Machine-learning estimates, not calculations

ML-estimated HSE06 predicts that aluminum in place of one hafnium atom paired with a Sr_Hf substitution in monoclinic HfO2 has a E_B (neutral) of 1.73 eV. ML-estimated HSE06 gives iron substituting for zirconium paired with scandium at a zirconium site in baddeleyite (ZrO2) a defect-pair binding energy for Fe_Zr(+1) + Sc_Zr(+1) → Fe_Zr–Sc_Zr(+2) of 0.24 eV. ML-predicted HSE06 gives one Be atom in an interstitial position and Ti occupying one Ge site side by side in alpha-quartz GeO2 (P3121) a complex binding energy with E_F at mid-gap of 0.23 eV. estimated HSE06 gives the nearest-neighbour pair of Cd occupying one Zn site and substitutional Cd on the Zn site in zinc-blende ZnSe (F-43m) a Fermi-level-dependent binding energy at the conduction band's bottom of 0.05 eV. ML-HSE06 predicts that Ca on the Al sublattice adjacent to the N_i defect in zinc-blende AlAs has a complex binding energy, Ca_Al(-1) + N_i(0) → Ca_Al–N_i(-1) of 0.35 eV. surrogate HSE06 gives a single Si atom replacing Hf in the first coordination shell of a single Li atom replacing Hf in HfZrO4 (Pc) (an ordered alloy) a pair binding energy for a Fermi level at mid-gap of 0.82 eV. ML-predicted HSE06 gives the nearest-neighbour pair of the Ca_Al substitutional defect and an interstitial Fe atom in wurtzite AlN a binding energy at E_F = mid-gap of 0.91 eV. surrogate HSE06 predicts that N on Sb's site next to interstitial Ni in zinc-blende GaSb has a fixed-charge binding energy for N_Sb(0) + Ni_i(0) → N_Sb–Ni_i(0) of 0.26 eV. surrogate HSE06 predicts that the nearest-neighbour pair of the O_i defect and the P vacancy in ZB InP has a Fermi-level-dependent binding energy at mid-gap of 1.2 eV. ML-predicted HSE06 gives a nearest-neighbor pair of a vacancy on the Si site and I at an O site in alpha-quartz SiO2 a defect-pair binding energy for I_O(+2) + v_Si(0) → I_O–v_Si(+2) of 8.93 eV. ML-HSE06 gives Be in place of one B atom paired with Re at a B site in h-BN (P63/mmc) a binding energy for Be_B(-1) + Re_B(+2) → Be_B–Re_B(+1) of 2.13 eV. ML-estimated HSE06 predicts that the 1NN complex of the Ni_i defect with Sn substituting for B in cubic BAs (F-43m) has a charge-neutral pair binding energy of -0.06 eV.